Learned estimates of DFT results for materials that may not exist.

Cu2 Mn1 Sb1 (Pmn2_1), (210) surface plane
functional: an ML model of the study of adsorption in HSE06 (starting from r²SCAN's structures)
ΔE_H* (HSE06): -0.33 eV

C3 Cr2 Ti2 (R-3m), (10-14) surface plane
functional: ML-r²SCAN
Cl adsorption energy (r2SCAN): -2.10 eV

B1 In1 O3 (R-3c), (10-14) surface plane
functional: ML-RPBE
adsorption energy of CO calculated with the RPBE functional: -0.31 eV

In4 Sb3 Se1 (Pm), (30-1) surface plane
functional: an ML model of the study of adsorption in HSE06+D4 (starting from r²SCAN+rVV10's structures)
HSE06-D4 Ead of H: 0.07 eV

Al10 Ce1 Fe2 (Cmcm), (010) surface plane
functional: ML-RPBE
DFT-RPBE adsorption energy E_ads of O: -1.77 eV

TlNiUS3 (Cmcm), (001) surface
functional: an ML model of the study of adsorption in HSE06+D4 (starting from r²SCAN's structures)
adsorption energy E_ads of CO calculated using HSE06 with the D4 dispersion correction: -0.73 eV

Al6 Pd1 Pt2 (P-3m1), (10-12) surface plane
functional: ML-BEEF-vdW, on RPBE's structures
E_ads(N) from BEEF-vdW: -0.27 eV

Ca5 Te6 Y1 (C2/m), (010) surface plane
functional: ML-RPBE
adsorption energy of OH calculated with the RPBE functional: -1.79 eV

CeAsSe (P4/nmm), (001) surface
functional: ML-r²SCAN
*CH3 adsorption energy ΔE from r2SCAN: 1.11 eV

CaCu5-type SrPt5, (10-10) surface plane
functional: ML-RPBE
DFT-RPBE adsorption energy E_ads of N: 0.71 eV

As2 Cd1 Mg1 Zn1 (P4_2/nmc), (201) surface plane
functional: ML-RPBE
DFT-RPBE adsorption energy E_ads of O: 0.43 eV

Co3 Sc2 Te3 Zr3 (Cmcm), (001) surface plane
functional: an ML model of the study of adsorption in HSE06+D4 (starting from r²SCAN+rVV10's structures)
HSE06-D4 Ead of S: -2.62 eV

Co4 Ge4 Mg1 Mo3 (P-43m), (110) surface plane
functional: an ML model of the study of adsorption in HSE06 (starting from r²SCAN's structures)
ΔE_F* (HSE06): -1.64 eV

Ca2 Na3 O6 W1 (C2/m), (31-2) surface plane
functional: ML-RPBE
adsorption energy of CO calculated with the RPBE functional: -0.59 eV

As1 In1 Zr2 (P6_3/mmc), (10-10) surface plane
functional: ML-RPBE
adsorption energy of CO calculated with the RPBE functional: -1.10 eV

Ca2 La1 Zn1 (I4/mmm), (110) surface plane
functional: an ML model of the study of adsorption in HSE06+D4 (starting from r²SCAN+rVV10's structures)
adsorption energy E_ads of CO calculated using HSE06 with the D4 dispersion correction: -2.25 eV

Na3 Pa1 S8 Y3 (R-3m), (01-18) surface plane
functional: ML-r²SCAN
*HCOO adsorption energy ΔE from r2SCAN: -2.55 eV

Ba7 Ga10 Mg4 (P-3), (0001) surface plane
functional: an ML model of the study of adsorption in HSE06+D4 (starting from r²SCAN's structures)
adsorption energy E_ads of OH calculated using HSE06 with the D4 dispersion correction: -1.75 eV

Cr3 O8 Re1 (P-3m1), (0001) surface plane
functional: ML-RPBE
adsorption energy of OH calculated with the RPBE functional: 0.76 eV

Ce1 Hf5 N8 Ti2 (P-3m1), (11-20) surface plane
functional: an ML model of the study of adsorption in HSE06 (starting from r²SCAN's structures)
ΔE_F* (HSE06): -2.81 eV

CoPd2Y2 (Ibam), (101) surface
functional: ML-r²SCAN
H adsorption energy (r2SCAN): -0.82 eV

ZrVC2 (R-3m), (10-14) surface
functional: ML-RPBE
DFT-RPBE adsorption energy E_ads of H: -0.29 eV

B1 Co3 Zn1 (Pm-3m), (100) surface plane
functional: ML-RPBE
DFT-RPBE adsorption energy E_ads of H: -0.42 eV

Cr1 Mg2 S8 Y3 (R-3m), (11-20) surface plane
functional: an ML model of the study of adsorption in HSE06+D4 (starting from r²SCAN's structures)
HSE06-D4 Ead of H: 0.25 eV

Ta1 Zn3 (Pm-3m), (211) surface plane
functional: ML-RPBE
DFT-RPBE adsorption energy E_ads of N: -1.42 eV

Al1 Os4 Si3 (Im-3m), (111) surface plane
functional: ML-RPBE
DFT-RPBE adsorption energy E_ads of H: -0.47 eV

Nb11Ge8 (Pnma), (001) surface
functional: ML-RPBE
DFT-RPBE adsorption energy E_ads of C: 1.35 eV

H4 Sc1 Ti1 (P4/mmm), (103) surface plane
functional: ML-RPBE
DFT-RPBE adsorption energy E_ads of H: -0.28 eV

Fe3 Nb5 (C2/m), (100) surface plane
functional: ML-RPBE
adsorption energy of OH calculated with the RPBE functional: -1.59 eV

Ge2 Li2 Th1 (I4/mmm), (001) surface plane
functional: ML-RPBE
DFT-RPBE adsorption energy E_ads of H: -0.43 eV

Cd1 Hf2 Ni2 (Cmmm), (010) surface plane
functional: ML-r²SCAN
*OH adsorption energy ΔE from r2SCAN: -1.95 eV

Co14 Gd1 In1 Pt1 Rh2 (R3m), (01-15) surface plane
functional: ML-RPBE
DFT-RPBE adsorption energy E_ads of C: 1.71 eV